Estimated by a model fitted to DFT

estimated r2SCAN+rVV10 run on stannite-type Cu2CdSnTe4 (001)/cubic iron monosilicide (100) finished: work of separation = 1.7 J/m²
estimated r2SCAN+rVV10 run on zinc (0001) on top of rutile-type germanium dioxide (100) (remark: this method failed a lab check: a work of adhesion's change between two substrates) finished: work of separation = 0.4 J/m²
estimated r2SCAN+rVV10 run on CuZn(110) on MoN(10−11) (δ-MoN structure) (remark: this method has passed no lab check, and failed one on pairs that react) finished: work of separation = 2.9 J/m²
estimated r2SCAN+rVV10 run on tetragonal rubidium azide (100)/tetragonal barium triselenide (100) finished: work of separation = 0.3 J/m²
estimated r2SCAN+rVV10 run on tetragonal yttrium disilicide (001)/hexagonal molybdenum mononitride (10-10) finished: work of separation = 2.9 J/m²
estimated r2SCAN+rVV10 run on Ga(010) on MoO3(100) (molybdite structure) (remark: this method failed a lab check: a work of adhesion's change between two substrates) finished: work of separation = 1 J/m²
estimated r2SCAN+rVV10 run on cubic strontium oxide (100)/wurtzite-stannite Cu2HgSiS4 (010) finished: work of separation = 0.4 J/m²
estimated r2SCAN+rVV10 run on R32 Ni3S2(10-11) on P4/mmm FePt(101) finished: work of separation = 2.1 J/m²
estimated r2SCAN+rVV10 run on R-3m Ba2NF(01-12) on P63/mmc YCuO2(10-10) finished: work of separation = 0.5 J/m²
estimated r2SCAN+rVV10 run on P6/mmm ZrB2(0001) on Cmce KO(111) (remark: this method failed a lab check: work of separation) finished: work of separation = 0.7 J/m²
estimated r2SCAN+rVV10 run on tetragonal ditungsten boride (101)/cubic K2Pt (110) (remark: this method failed a lab check: work of separation) finished: work of separation = 1.9 J/m²
estimated r2SCAN+rVV10 run on hexagonal aluminum diboride (0001)/hexagonal beryllium (0001) finished: work of separation = 2.7 J/m²
estimated r2SCAN+rVV10 run on Pmmn RuB2(100) on P63/mmc Re(0001) finished: work of separation = 4.9 J/m²
estimated r2SCAN+rVV10 run on C2/m Al2O3(100) on I-4 InPS4(100) finished: work of separation = 0.2 J/m²
estimated r2SCAN+rVV10 run on P4/nmm BiOF(001) on F-43m GaAs(110) finished: work of separation = 0.3 J/m²
estimated r2SCAN+rVV10 run on cubic copper(I) iodide (100)/cubic zinc gallate (100) finished: work of separation = 0.9 J/m²
estimated r2SCAN+rVV10 run on body-centered cubic molybdenum (100)/hexagonal cobalt (10-11) finished: work of separation = 4.6 J/m²
estimated r2SCAN+rVV10 run on face-centered cubic aluminum (110)/orthorhombic Ca3SiO (001) (remark: this method failed a lab check: work of separation) finished: work of separation = 1.5 J/m²
estimated r2SCAN+rVV10 run on cubic iron monosilicide (100)/trigonal MgO2H2 (0001) finished: work of separation = 0.5 J/m²
estimated r2SCAN+rVV10 run on CsCl-type PrMg (100)/tetragonal titanium trialuminide (101) finished: work of separation = 2.6 J/m²
estimated r2SCAN+rVV10 run on cubic vanadium dihydride (111)/cubic neodymium hexaboride (111) finished: work of separation = 2.2 J/m²
estimated r2SCAN+rVV10 run on FeSi-type PdGa (100)/cubic barium telluride (100) (remark: this method failed a lab check: work of separation) finished: work of separation = 1.1 J/m²
estimated r2SCAN+rVV10 run on orthorhombic SrSn (001)/monoclinic Ga4GeO8 (001) (remark: this method failed a lab check: work of separation) finished: work of separation = 1.3 J/m²
estimated r2SCAN+rVV10 run on simple cubic polonium (100)/hexagonal close-packed lutetium (0001) finished: work of separation = 2.4 J/m²
estimated r2SCAN+rVV10 run on Pm-3m LaPd3(111) on C2/m Ni3Sn4(001) finished: work of separation = 2.2 J/m²
estimated r2SCAN+rVV10 run on cubic rubidium chloride (100)/tetragonal Ba2ZrO4 (001) finished: work of separation = 0.3 J/m²
estimated r2SCAN+rVV10 run on cubic lanthanum monotelluride (100)/cubic TmAu (110) finished: work of separation = 1.3 J/m²
estimated r2SCAN+rVV10 run on Fm-3m YH2(110) on I4/mmm TaNi2(001) finished: work of separation = 2.5 J/m²
estimated r2SCAN+rVV10 run on orthorhombic chrome carbide (100)/cubic yttrium phosphide (100) finished: work of separation = 2.6 J/m²
estimated r2SCAN+rVV10 run on Ia-3 Mg3P2(110) on I4/mmm Bi2O2Se(103) finished: work of separation = 1.4 J/m²
estimated r2SCAN+rVV10 run on CsCl-type HoMg (110)/tetragonal titanium aluminide (110) finished: work of separation = 2.3 J/m²
estimated r2SCAN+rVV10 run on tetragonal titanium trialuminide (112)/hexagonal BaAg5 (11-21) finished: work of separation = 2 J/m²